Machine-learning estimates for possibly hypothetical materials (not first-principles results)

When hexagonal ordered Sn0.5Ge0.5Pt (P63/mmc) is calculated with ML-r2SCAN, the cell volume per atom is 18.3 Å³ per atom. We ran ML-r2SCAN+rVV10 on the Zr(10-11) (P63/mmc)/Al2O3(01-12) (R-3c) interface and found that its shortest interatomic distance across the interface is 2.16 Å.